Approximate values from a learned model.

compound  space group  case  functional  ionization potential (IP) [eV]
Mg2OSe  Pmmn  (001) surface  ML-DFT-r2SCAN  5.5
Gd2C3Te  C2/m  (001) surface  ML-r2SCAN+rVV10  5.4
Al2ZrO5  Cmcm  (110) surface  ML-DFT-r2SCAN  6.9
IrBa3O6  P21/c  (112) surface  ML-DFT-r2SCAN  4.6
Ba2SeF2  P-3m1  (01-11) surface  ML-DFT-r2SCAN  4.4
TiPtAs2O8  Cmm2  (100) surface  ML-DFT-r2SCAN  6.7
NiCu2TeO6  Ibca  (121) surface  ML-r2SCAN+U  6.4
Pu2H4Se  R-3m  (11-20) surface  ML-DFT-r2SCAN  3.6
SnGa4Sb2Te  I-42m  (100) surface  ML-DFT-r2SCAN  4.7
SnMoO5  C2/c  (100) surface  ML-DFT-r2SCAN  7.9
FrLiCdPo2  I-4m2  (116) surface  ML-r2SCAN+rVV10  4.3
TaInO4  P-1  (011) surface  ML-DFT-r2SCAN  7.1
MoLaSbO6  Pnna  (010) surface  ML-DFT-r2SCAN  6.4
CuHgSiSbS2  C2221  (011) surface  ML-DFT-r2SCAN  5.1
HfMgN2  I41/amd  (103) surface  ML-r2SCAN+rVV10  4.3
ThSrO3  Pna21  (010) surface  ML-DFT-r2SCAN  4.7